Values estimated by a neural network for real and hypothetical materials (not calculations):

Calculations on TlAl2N2 (space group P3m1) with ML-DFT-r2SCAN yield a unscreened plasma energy of free electrons of 4.14 eV.

With ML-DFT-r2SCAN, we obtain for Ba2Ga7CuPd7 (space group Amm2) a unscreened plasma energy of free electrons of 3.73 eV.

With ML-DFT-r2SCAN, we obtain for cubic Y2ZnMg (space group Fm-3m, No. 225) a unscreened plasma energy of free electrons of 3.51 eV.

Calculations on Ag3Pt (space group I4/mmm) with ML-DFT-r2SCAN yield a unscreened plasma energy of free electrons of 6.89 eV.

With ML-r2SCAN+rVV10, we obtain for rhombohedral Sc4Te3S (space group R-3m, No. 166) a unscreened plasma energy of free electrons of 2.61 eV.

Calculations on monoclinic VCo6IrPd9 (space group P2/c, No. 13) with ML-DFT-r2SCAN yield a unscreened plasma energy of free electrons of 4.07 eV.

With ML-DFT-r2SCAN, we obtain for ScMgIrZr (space group P4mm) a unscreened plasma energy of free electrons of 2.34 eV.

With ML-DFT-r2SCAN, we obtain for CaNiAuSn2 (space group I-4m2) a unscreened plasma energy of free electrons of 5.30 eV.

Calculations on orthorhombic V2Ni5Ru (space group Pbam, No. 55) with ML-DFT-r2SCAN yield a unscreened plasma energy of free electrons of 2.69 eV.

Calculations on Sr2Au2AsP (space group P-6m2) with ML-DFT-r2SCAN yield a unscreened plasma energy of free electrons of 1.67 eV.

With ML-DFT-r2SCAN, we obtain for Ca2HoAu4 (space group Immm) a unscreened plasma energy of free electrons of 4.28 eV.

With ML-DFT-r2SCAN, we obtain for tetragonal La2Al2Ag2AuIn (space group P-4m2, No. 115) a unscreened plasma energy of free electrons of 4.04 eV.

Calculations on tetragonal Sc2CuAu3 (space group P4mm, No. 99) with ML-DFT-r2SCAN yield a unscreened plasma energy of free electrons of 4.36 eV.

With ML-DFT-r2SCAN, we obtain for tetragonal CaRuCuGe2 (space group I-4m2, No. 119) a unscreened plasma energy of free electrons of 4.19 eV.

Calculations on triclinic Y3Mn2Ru4 (space group P-1, No. 2) with ML-DFT-r2SCAN yield a unscreened plasma energy of free electrons of 2.91 eV.

With ML-DFT-r2SCAN, we obtain for rhombohedral Nd4Ni3Rh (space group R-3m, No. 166) a unscreened plasma energy of free electrons of 4.60 eV.

Calculations on tetragonal LaB3Si (space group P4mm, No. 99) with ML-DFT-r2SCAN yield a unscreened plasma energy of free electrons of 4.25 eV.

Calculations on tetragonal CaSr2Pt3 (space group P4/mmm, No. 123) with ML-DFT-r2SCAN yield a unscreened plasma energy of free electrons of 4.23 eV.

Calculations on tetragonal Co4IrGa5 (space group P4/mmm, No. 123) with ML-DFT-r2SCAN yield a unscreened plasma energy of free electrons of 4.18 eV.

Calculations on orthorhombic Y4Rh3Ga (space group Pmm2, No. 25) with ML-DFT-r2SCAN yield a unscreened plasma energy of free electrons of 2.89 eV.

With ML-DFT-r2SCAN, we obtain for Sc3Zr3MnSb2 (space group P-62m) a unscreened plasma energy of free electrons of 1.94 eV.

With ML-DFT-r2SCAN, we obtain for orthorhombic DyFeSi (space group Pnma, No. 62) a unscreened plasma energy of free electrons of 1.93 eV.

Calculations on Ni2IrAu (space group F-43m) with ML-DFT-r2SCAN yield a unscreened plasma energy of free electrons of 4.99 eV.

With ML-DFT-r2SCAN, we obtain for tetragonal V2PtGa (space group P4/mmm, No. 123) a unscreened plasma energy of free electrons of 4.62 eV.

Calculations on orthorhombic NbIn4As9Pd9 (space group Cmme, No. 67) with ML-DFT-r2SCAN yield a unscreened plasma energy of free electrons of 3.06 eV.

Calculations on monoclinic LaZn4Ni2Pd3Pt6 (space group C2/m, No. 12) with ML-DFT-r2SCAN yield a unscreened plasma energy of free electrons of 3.37 eV.

Calculations on Mo4NiP (space group P4/mcc) with ML-DFT-r2SCAN yield a unscreened plasma energy of free electrons of 3.67 eV.

With ML-DFT-r2SCAN, we obtain for orthorhombic TaZn2Co (space group Amm2, No. 38) a unscreened plasma energy of free electrons of 2.70 eV.

Calculations on HfTa3C2 (space group P3m1) with ML-DFT-r2SCAN yield a unscreened plasma energy of free electrons of 3.36 eV.

With ML-DFT-r2SCAN, we obtain for tetragonal Sr5Mg4Ge (space group P4/mmm, No. 123) a unscreened plasma energy of free electrons of 3.73 eV.

Calculations on monoclinic Ba2SnGe (space group P21/m, No. 11) with ML-DFT-r2SCAN yield a unscreened plasma energy of free electrons of 1.72 eV.

Calculations on tetragonal AgAu12Zn3 (space group P4/mmm, No. 123) with ML-DFT-r2SCAN yield a unscreened plasma energy of free electrons of 7.47 eV.